Estimates, from a fitted model

For each compound: ML-estimated forbidden gap [electron-volts]; ML-estimated formation enthalpy [eV/atom]; ML-estimated coefficient of linear thermal expansion [10⁻⁶ K⁻¹]; ML-estimated volume per atom [Å³]; ML-estimated highest zone-center phonon frequency [cm⁻¹]
Fe2MoO6 is 1.72, -1.78, 8.7, 10.97, 850
Sr₂YNb₀.₄Ta₀.₆O₆ is 4.14, -3.45, 8.3, 14.09, 820
CuI₂O₈ is 2.63, -0.30, 20.2, 14.77, 930
RbSrAsS3 is 2.64, -1.32, 23.2, 28.4, 390
LaS₀.₁₄Se₀.₈₆F is 2.54, -3.30, 13.7, 20.7, 340
Ag₂I₃O₁₁P is 3.23, -0.69, 23.1, 14.66, 1000
Sc4GaSbTe9 is 0.39, -1.01, 15.4, 29.1, 250
ZnTe0.8Mo0.2O4 is 3.31, -1.50, 8.1, 11.38, 840
As₄InNa₃Zn₃ is 1.03, -0.44, 21.7, 22.1, 240
Cl₄FeTl is 2.38, -1.11, 23.0, 27.5, 360
OSSn is 2.41, -1.17, 8.6, 17.79, 570
Cu₀.₅Si₀.₂As₀.₈Pb₁.₇₅S₄ is 1.43, -0.42, 14.6, 23.7, 510
InGa₀.₁₉Al₀.₈₁CuS₃.₅ is 2.11, -0.89, 8.6, 21.1, 460
AgCdPrS₃ is 2.14, -1.26, 12.9, 22.5, 290
Rb3Ta9(TeS8)4 is 1.39, -0.84, 16.4, 24.1, 470
Zn₃Dy₁.₉Ho₀.₁P₄S₁₆ is 2.89, -0.91, 11.0, 22.6, 590
CuHgKSnTe₄ is 0.58, -0.40, 19.9, 31.7, 200
Sr6B2Si6CoN15 is 3.21, -1.36, 8.4, 12.96, 1300
Cl₂O₁₁W₆ is 1.71, -1.85, 7.3, 13.40, 810
CsZnAs is 1.21, -0.54, 21.5, 30.6, 220
Ag₆ClS₅Ta is 1.84, -0.45, 17.2, 21.3, 390
Hg₃K₂S₄ is 2.53, -0.68, 23.3, 26.3, 340
Ga₀.₉₅Al₀.₀₅Ta₂NO₅ is 3.05, -2.53, 5.8, 11.13, 920
KIn₀.₆Ga₂.₄H₁₂N₂ is 4.42, -0.19, 29.1, 12.52, 2500
Na3Li4B7O14 is 6.25, -2.59, 19.7, 9.78, 1600
BrHK₂S is 4.53, -1.29, 32.2, 28.0, 1900
Ba₃P₂S₈ is 3.44, -1.53, 16.4, 25.7, 590
Ge1.97Sn0.03TeSe is 0.68, -0.21, 14.5, 25.4, 200
Bi₀.₄P₀.₆As is 0.33, -0.03, 11.4, 23.3, 360
InSb₀.₉₉N₀.₀₁ is 0.13, -0.14, 5.1, 33.9, 230
BaAl₀.₅Ga₀.₅SiH is 0.66, -0.49, 15.0, 21.1, 1200
Ga₀.₉Nb₀.₁N is 3.02, -0.73, 4.6, 11.75, 760